formula, theory, unrelaxed work of adhesion [J/m²]
TaN(110)/1L InSe contact, ML-r2SCAN+rVV10, 4.00
monolayer PbI2 on Zn(0001), ML-r2SCAN+rVV10, 0.26
TaN(100)/1L MoSe2 contact, ML-r2SCAN+rVV10, 1.36
monolayer antimonene on AuAl2(111), ML-r2SCAN+rVV10, 0.87
Rh(100)/1L GaS contact, ML-r2SCAN+rVV10, 1.46
ZrC(100)/1L SnS contact, ML-r2SCAN+rVV10, 0.91
MoSi2(110)/1L MoSi2N4 contact, ML-r2SCAN+rVV10, 0.38
TaC(100)/1L arsenene contact, ML-r2SCAN+rVV10, 0.93
Nb2CS2/1L SnS contact, ML-r2SCAN+rVV10, 0.41
monolayer MoSSe (S side down) on CoSi2(110), ML-r2SCAN+rVV10, 0.80
As(01-12)/1L BiOBr contact, ML-r2SCAN+rVV10, 0.27
Ga(010)/1L antimonene contact, ML-r2SCAN+rVV10, 0.97
monolayer PtSe2 on Td-MoTe2, ML-r2SCAN+rVV10, 0.28
monolayer SnSe2 on Bi(01-12), ML-r2SCAN+rVV10, 0.41
As(0001)/1L Sb2Te3 contact, ML-r2SCAN+rVV10, 0.29
TaS2/1L MoSe2 contact, ML-r2SCAN+rVV10, 0.35
RuAl(110)/1L PtSe2 contact, ML-r2SCAN+rVV10, 1.81
Zr(0001)/1L GaSe contact, ML-r2SCAN+rVV10, 4.58
ZrSiSe/1L ZrNCl contact, ML-r2SCAN+rVV10, 0.23
Pt3Sn(111)/1L α-In2Se3 (octahedral In down) contact, ML-r2SCAN+rVV10, 1.09
NbN(100)/1L PbI2 contact, ML-r2SCAN+rVV10, 1.02
HfN(100)/1L WSi2N4 contact, ML-r2SCAN+rVV10, 0.70
NiSi2(110)/1L InSe contact, ML-r2SCAN+rVV10, 0.33
Tl(0001)/1L MoSe2 contact, ML-r2SCAN+rVV10, 0.48